ICuBr3 in Pm-3m
functional: ML-DD-RSH-CAM with spin-orbit coupling
predicted band gap E_g: 0.87 eV

rhombohedral K8OI3Cl3 in R-3m, no. 166
functional: ML-HSE06 hybrid DFT
predicted band gap E_g: 3.19 eV

trigonal AgB(SeO4)2 in P-3, no. 147
functional: ML-HSE06 hybrid DFT
predicted band gap E_g: 4.42 eV

Fe7Si3Mo6O33 in P-1
functional: ML-HSE06 hybrid DFT
predicted band gap E_g: 1.05 eV